{"compound": "Ga7InSb8", "space_group": "F-43m", "system": "Ca on Ga's site, in the growth that favours it most", "method": "ML-r2SCAN+rVV10 with HSE06 band edges", "remark": "further charges may be stable", "formation energy with Fermi level in mid gap [eV]": 1.79}
{"compound": "Pd6AlN", "space_group": "P4/mmm", "system": "(112) surface", "method": "ML-r²SCAN", "surface energy [J/m2]": 1.44}
{"compound": "(Dy,Ca)Ox-inserted amorphous SiO2/HfO2 (inserted cations: 50% Dy, 50% Ca)", "method": "ML-r²SCAN", "remark": "a learned potential made the glass; this method failed a lab check; the HfO2 is largely crystalline", "threshold shift [V]": -0.668}
{"compound": "K2B4S5(SH)4·H2S", "space_group": "No. 2", "system": "(0 1 1) surface plane", "method": "ML-r²SCAN", "ionization potential [eV]": 5.61}
{"compound": "MgPtZn11", "space_group": "No. 12", "method": "ML-r²SCAN", "plasma frequency [eV]": 5.95}
{"compound": "Ba14Mg42Fe3Ir8Rh7", "space_group": "No. 166", "method": "ML-r²SCAN", "estimated band gap [eV]": 0.00}
{"compound": "Fe5Co2Al7", "space_group": "I4mm", "method": "ML-r²SCAN", "estimated band gap [eV]": 0.00}
{"compound": "SrIn2Pb2", "space_group": "No. 129", "system": "(1 0 0) surface plane", "method": "ML-RPBE", "adsorption energy of O by RPBE [eV]": -0.24}
{"compound": "KLuO2", "space_group": "No. 166", "method": "ML-r²SCAN", "electronic permittivity by r2SCAN": 3.42}
{"compound": "C19H38O7", "space_group": "No. 1", "system": "W(H) center", "method": "ML-r2SCAN with HSE06 band edges", "remark": "further charges may be stable", "transition level above valence band (+1/0) [eV]": 3.07}
{"compound": "MgNi3Ge2", "space_group": "No. 194", "method": "ML-HSE", "estimated band gap [eV]": 0.00}
{"compound": "scandium nitride (001) with a copper(001) overlayer", "method": "ML-r2SCAN+rVV10 with HSE06 band edges", "electron barrier [eV]": -0.18}
{"compound": "AsTeSe glass (atomic ratio As:Te:Se = 44:23:33)", "method": "ML-r²SCAN", "remark": "a learned potential made the glass", "static dielectric constant": 15.9}
{"compound": "GaAs/AlAs0.8125Sb0.1875 on Hg0.5Mg0.5S(110)", "method": "ML-HSE06+SOC", "remark": "this method failed a lab check", "hole barrier from the first layer into the second [eV]": 0.35}
{"compound": "4H-SiC–a-Ge0.9Si0.1O2 interface", "method": "ML-r2SCAN with hybrid band edges", "remark": "a learned potential made the glass; this method failed a lab check", "electron barrier [eV]": 0.28}
{"compound": "RhF3", "space_group": "R-3c", "system": "Cl on F's site", "method": "ML-DD-RSH-CAM", "remark": "further charges may be stable", "transition level above valence band (+1/0) [eV]": 0.67}
{"compound": "P63/mmc MgMoN2(10-10) on P21/c As2Se3(010)", "method": "ML-r2SCAN+rVV10 with HSE06 band edges", "valence offset (film less substrate) [eV]": 1.50}
{"compound": "Y10PtIn3", "space_group": "No. 194", "method": "ML-r²SCAN", "formation energy [eV/atom]": -0.52}
{"compound": "amorphous Se88B12 oxynitride with 40% N", "method": "ML-r²SCAN", "remark": "a learned potential made the glass", "static dielectric constant": 9.2}
{"compound": "Mn3O4F2", "space_group": "P-1", "system": "(001) surface, from the bulk band edges", "method": "ML-HSE", "ionization potential [eV]": 7.73}
{"compound": "Td-MoTe2/single-layer molybdenum diselenide", "method": "ML-r2SCAN+rVV10", "unrelaxed work of separation [J/m²]": 0.27}
{"compound": "Y3CuGeSe7", "space_group": "No. 173", "system": "Ca(Y) center, in the growth that favours it most", "method": "ML-r2SCAN with HSE06 band edges", "remark": "further charges may be stable", "formation energy with Fermi level in mid gap [eV]": 0.24}
{"compound": "cubic potassium chloride (110)/tetragonal InGaSb2(100) [zincblende (110)] interface", "method": "ML-r2SCAN+rVV10 with HSE06 band edges", "valence offset (film less substrate) [eV]": -4.33}
{"compound": "cadmium selenide/Hg0.1875Mg0.8125Se, (001) orientation, at the in-plane lattice constant of GaSb", "method": "ML-HSE06+SOC", "remark": "this method failed a lab check", "hole barrier from the first layer into the second [eV]": 0.34}